| Crystal | Space group | Theory | Hole density of states mass [m_e] |
|---|---|---|---|
| KUTe3Pb3S12 | P21 | ML-r2SCAN+rVV10 | 6.4 |
| SmAgO2 | R-3m, No. 166 | ML-r2SCAN meta-GGA | 6.0 |
| Ca2ScAlO5 | Imma, No. 74 | ML-r2SCAN meta-GGA | 1.63 |
| C17H12N2O | P-1, No. 2 | ML-r2SCAN+U | 7.6 |
| Ra2MgTiS5 | P3, No. 143 | ML-r2SCAN+rVV10 | 1.55 |
| C4H14F5InN2 | Ibam, No. 72 | ML-r2SCAN+rVV10 | 12.5 |
| Y3Si5OP9 | Pbcm, No. 57 | ML-r2SCAN meta-GGA | 1.18 |
| TiSn3O8 | Immm, No. 71 | ML-r2SCAN meta-GGA | 1.60 |
| Ca3Al7O13Br | F-43c | ML-r2SCAN+U | 20.7 |
| Ba2CeAcO6 | R-3, No. 148 | ML-r2SCAN meta-GGA | 7.0 |
| CuAgF5 | P321 | ML-r2SCAN meta-GGA | 3.74 |
| Rh2ZrS5 | P3, No. 143 | ML-r2SCAN+rVV10 | 2.91 |